# Output of a DFT surrogate for real and hypothetical materials

compound; method; Gibbs energy of GB segregation [eV]
Mg in Ta at 900 K; ML-r²SCAN; -0.62
Tl in Cu at 800 K; ML-r²SCAN; -0.72
Pd alloyed with Ta (T = 800 K); ML-r²SCAN; -0.03
Cu alloyed with Ge (T = 500 K); ML-r²SCAN; -0.39
Co alloyed with Br (T = 450 K); ML-r²SCAN; -1.25
W in Pt at 650 K; ML-r²SCAN; -0.03
Pt in an hcp Co matrix (T = 400 K); ML-r²SCAN; -0.25
Ni alloyed with S (T = 900 K); ML-r²SCAN; -1.19
H in an hcp Co matrix (T = 600 K); ML-r²SCAN; -0.17
Cu alloyed with Se (T = 750 K); ML-r²SCAN; -0.79
Mo alloyed with Ir (T = 700 K); ML-r²SCAN; -1.26
Rh alloyed with Sn (T = 600 K); ML-r²SCAN; -0.54